Surrogate-model predictions for materials that may not exist:

K2SrPaSe4 (space group P2/m) | ML-HSE06 | electronic permittivity 4.49